Machine-learning estimates, not calculations

We ran ML-predicted HSE06 on Fe on Zr's site next to La on Zr's site in monoclinic ZrO2 in P21/c (remark: shallow levels aren't counted) and found that its (-/2-) defect level above the top of the valence band is 1.71 eV. When a Fe interstitial adjacent to a Mn interstitial in ferroelectric orthorhombic hafnium oxide is calculated with ML-estimated HSE06 (remark: shallow levels aren't counted), the (4+/3+) defect level above the top of the valence band is 2.2 eV. When a C interstitial adjacent to a H interstitial in corundum (alumina) is calculated with ML-predicted HSE06 (remark: shallow levels aren't counted), the (2+/+) defect level above the top of the valence band is 2.73 eV. We ran ML-estimated HSE06 on a Mn-for-Hf substitution adjacent to a N interstitial in ordered Hf0.5Zr0.5O2 in Pc (an ordered alloy) (remark: shallow levels aren't counted) and found that its (3-/4-) defect level above the top of the valence band is 4.92 eV.